Estimated by a model fitted to DFT

## Ta(110) on MoSi₂(110) (molybdenum disilicide structure)
surrogate r2SCAN+rVV10 results
remark: this method has passed no lab check, and failed one on pairs that react
work of separation: 4.7 J/m²

## P-6m2 NbN(10-11) on P-3m1 SrMg2As2(0001)
surrogate r2SCAN+rVV10 results
remark: this method failed a lab check: work of separation
work of separation: 2.1 J/m²